Compound	Space group	Theory	Result
Fm-3m Cs2SnCl6(100) on P63mc ZnO(11-20)	-	ML-r2SCAN+rVV10 with HSE06 band edges	electron barrier from ZnO into Cs$_2$SnCl$_6$ 0.40 eV
Ce$_2$N$_2$S	#8	ML-r2SCAN meta-GGA	Frohlich constant for electrons 2.86